Please note that all values here are machine-learned estimates of the indicated method's results, not actual calculations or measurements. Some random noise has been added.

System: a layer of Zn(0001) on a substrate of CrB-type NbB(111) with Al at a dose of 1.3e15 cm^-2 sandwiched between them (remark: this method has passed no lab check, and failed one on pairs that react); functional: ML-estimated r2SCAN+rVV10; relaxed work of separation (cost per unit area of detaching the film, with the impurity on the more favourable face): about 1.53 J/m2.
Turning to Ag(111)/C49-type TiSi2(001) with O at 3/4 monolayer coverage between film and substrate (remark: not checked against measurements), the ML-estimated r2SCAN relaxed work of separation amounts to 0.26 J/m².
Based on ML-estimated r2SCAN, the relaxed film-substrate work of separation for the interface between Ba(110) and TaN-ended ε-Fe2N-type Ta2N(10-11) containing C at 6.3 atoms per nm² (remark: not checked against measurements) is estimated at 1.5 J/m².
ML-estimated r2SCAN relaxed adhesion energy (work per area to split the interface, minimized over which surface keeps the impurity) for Na(110) bonded to SnO(001) (litharge structure) with 3.5 Al atoms per square nanometre in between (remark: not checked against measurements): 0.3 J/m2.
For reference, the ML-estimated r2SCAN work of adhesion (energy per area to part the interface into relaxed surfaces, leaving the impurity where the energy is lower) for Sn(100) in contact with C40-type TaSi2(10-11) across an interface containing a sheet density of 1.2e15 Mg atoms per cm² (remark: not checked against measurements) is 1.42 J/m².
ML-estimated r2SCAN+rVV10 predicts the relaxed work of adhesion for SnO2(110) (rutile structure) coated with Pt(111), with 4.7 atoms of F per square nanometre at the boundary (remark: this method failed a lab check: a work of adhesion's change between two substrates) to be 2.1 J/m².
